These calculated values have been blurred a little, so none is exact.

The table lists the approximate r2SCAN E$_{seg}$ (from bulk Ge) for Zn in place of Ge or Si at the interface of Ge on Si0.25Ge0.75(001) (1.59×10¹⁴ per cm²) (remark: the alloy is an ordered stand-in) as -0.01 eV.
For ruthenium interstitial migration in rutile SnO$_2$ (q = +2) (remark: At the highest saddle the closed shell isn't the lowest electronic state; If the spin changes on the way, to 2 unpaired electrons, the barrier in r2SCAN could be as low as 1.88 eV), we find the approximate r2SCAN migration barrier in all three dimensions to be about 3.2 eV.
Result for a vertical Mo$_{0.75}$W$_{0.25}$Te$_2$/MgAl$_2$Se$_4$ heterostructure of monolayers (remark: this method failed a lab check: barrier for holes), approximate r2SCAN+rVV10 with HSE06 band edges level, band offset VBM(MgAl$_2$Se$_4$) − VBM(Mo$_{0.75}$W$_{0.25}$Te$_2$): -0.4 eV.
For C substituting for Ge or Si at the Si$_{0.75}$Ge$_{0.25}$/Si(001) heterointerface (0.42×10¹⁴/cm²) (remark: the alloy is an ordered stand-in), approximate r2SCAN gives the band offset shift (Si$_{0.75}$Ge$_{0.25}$ − Si) as -0.03 eV.
Question: For a vertical WTeSe/Bi$_2$Se$_3$ heterostructure of monolayers (remark: unreliable, as it has next to no gap), what is the band offset CBM(WTeSe) − CBM(Bi$_2$Se$_3$) in approximate r2SCAN+rVV10 with HSE06 band edges? Answer: 2.0 eV.
Our approximate PBE0 estimate of the ε(0/+4) − E$_v$ for a carbon–calcium defect pair (C$_{\mathrm{N}}$–Ca$_{\mathrm{Al}}$) in wurtzite AlN (P6$_3$mc, no. 186) (remark: C_N–Ca_Al(+4) may not be converged) is about 1.15 eV.
For GaAs0.9375Sb0.0625/In0.3125Ga0.6875P on GaAs(001), approximate HSE06 + SOC gives the band offset CBM(In$_{0.3125}$Ga$_{0.6875}$P) − CBM(GaAs$_{0.9375}$Sb$_{0.0625}$) as about 0.3 eV.
Applied to N in place of As or P at the interface of In0.5Al0.5As on InP(001) (1.43×10¹⁴ per cm²), approximate r2SCAN gives the band offset shift (In$_{0.5}$Al$_{0.5}$As − InP) as 0.00 eV.
Estimated metastable ε(0/+1) − E$_v$ for an oxygen–tellurium defect pair (O$_{\mathrm{P}}$–Te$_{\mathrm{P}}$) in 3C-GaP (remark: the host may rearrange around O_P–Te_P(0)) (approximate r2SCAN): about 0.5 eV.
The approximate r2SCAN data give the energy difference ΔE (Ge site in the bulk-like region of Si$_{0.5}$Ge$_{0.5}$ minus main interfacial site) for the Si$_{0.5}$Ge$_{0.5}$/Ge(001) heterojunction with an interfacial Ge or Si atom replaced by Te (1.55×10¹⁴/cm²) (remark: the alloy is an ordered stand-in) as -0.02 eV.
For the binding energy E$_b$ (energy released on pairing) for Fermi energy at the valence band edge for a hafnium–vacancy defect pair (Hf$_{\mathrm{Si}}$–Vac$_{\mathrm{N}}$) in β-Si$_3$N$_4$, the approximate HSE06 value is about 0.89 eV.
The electron injection barrier for ZrRh$_3$(100) on a SnO(001) substrate (remark: this method failed a lab check: a barrier's change between two metals on one substrate), according to approximate r2SCAN+rVV10 with HSE06 band edges, is -0.3 eV.
Density functional theory with approximate HSE06 puts the ε(+2/+3) − E$_v$ for Y on Al's site next to interstitial N in wurtzite AlN (P63mc) at 0.18 eV.
We report the approximate r2SCAN (VASP, relaxed, cutoff ev: 450, force limit: 0.01, spin orbit: False) electron Schottky barrier shift Δφ$_{Bn}$ for the Sn-on-Si defect in atomic layer 5 (site 4, next to 4 Si atoms) of the Si/amorphous Ti$_{0.33}$Si$_{0.67}$ junction, sample 4 as -0.05 eV.
The ΔE$_m$ for migration in the (0 0 1) plane obtained with approximate r2SCAN for fluorine interstitial migration in wurtzite BeO (q = -1) is 0.51 eV.
With exchange and correlation described by approximate r2SCAN (VASP, relaxed), the dopant segregation energy referenced to the bulk for the In-on-Si defect in atomic layer 2 (site 4, next to 4 Si atoms) of the Si/amorphous Mo$_{0.33}$Si$_{0.67}$ junction, sample 2 is about -1.36 eV.
This section concerns a monoclinic Al$_2$O$_3$(100)/BeO(10$\bar{1}$0) junction, whose band offset CBM(Al$_2$O$_3$) − CBM(BeO) in approximate r2SCAN+rVV10 with HSE06 band edges is about -1.7 eV.
